Estimates for ideal, clean interfaces

Formula & Method & Remark & Interfacial work of separation [J/m2] \\
\hline
P-62m Pd2Si(0001) on R3m Sb2TeSe2(0001) & estimated r2SCAN+rVV10 & this method failed a lab check: work of separation & 0.91 \\
Cu$_{3}$Au(110) (Pm$\bar{3}$m)/GeTe(11$\bar{2}$0) (R3m) junction & estimated r2SCAN+rVV10 & this method failed a lab check: work of separation & 1.58 \\
Au(100) (Fm$\bar{3}$m)/KCl(100) (Fm$\bar{3}$m) junction & estimated r2SCAN+rVV10 & this method failed a lab check: work of separation & 0.41 \\
I4/mmm TiH2(101) on I4/mcm Zr2Ni(101) & estimated r2SCAN+rVV10 & - & 2.41 \\
CoB(110) (Pnma)/PdSe$_{2}$(001) (Pbca) junction & estimated r2SCAN+rVV10 & this method failed a lab check: work of separation & 1.57 \\
SrO(100) (Fm$\bar{3}$m)/ZnP$_{2}$(001) (P4$_{3}$2$_{1}$2) junction & estimated r2SCAN+rVV10 & - & 0.76 \\
SmRh(110) (Pm$\bar{3}$m)/AgCd$_{2}$GaS$_{4}$(100) (Pmn2$_{1}$) junction & estimated r2SCAN+rVV10 & this method failed a lab check: work of separation & 1.87 \\
BN(0001) (P6$_{3}$/mmc)/AlF$_{3}$(0001) (R$\bar{3}$c) junction & estimated r2SCAN+rVV10 & - & 0.22 \\
YSi$_{2}$(001) (I4$_{1}$/amd)/InN(10$\bar{1}$0) (P6$_{3}$mc) junction & estimated r2SCAN+rVV10 & this method failed a lab check: work of separation & 1.94 \\
CuAu(101) (P4/mmm)/Rb$_{2}$HgO$_{2}$(001) (I4/mmm) junction & estimated r2SCAN+rVV10 & this method failed a lab check: work of separation & 0.4 \\
ScAl$_{3}$(100) (Pm$\bar{3}$m)/In(101) (I4/mmm) junction & estimated r2SCAN+rVV10 & - & 1.48 \\
Immm V3B4(110) on R-3m CuCrO2(1-102) & estimated r2SCAN+rVV10 & this method failed a lab check: work of separation & 2.23 \\
P63/mmc C(0001) on C2/c BiVO4(11-1) & estimated r2SCAN+rVV10 & this method failed a lab check: work of separation & 0.34 \\
K(110)–CaO(001) interface & estimated r2SCAN+rVV10 & this method failed a lab check: a work of adhesion's change between two substrates & 0.26 \\
Ni$_{3}$S$_{2}$(01$\bar{1}$2) (R32)/Pt(110) (Fm$\bar{3}$m) junction & estimated r2SCAN+rVV10 & - & 4.17 \\
Ag$_{2}$O(110) (Pn$\bar{3}$m)/AgCd$_{2}$GaS$_{4}$(100) (Pmn2$_{1}$) junction & estimated r2SCAN+rVV10 & - & 1.08 \\